Estimated by a model fitted to DFT

Formula, Space group, System, Method, Migration barrier [eV]
4H-SiC, -, "vacancy-mediated Sn diffusion on the C sublattice, q = -2", ML-r2SCAN, 4.63
ZnSe, F-43m, "Si migration by the vacancy mechanism, zinc-blende, on Se's site, paired with a vacancy of Se, charge 0", surrogate r2SCAN, 1.81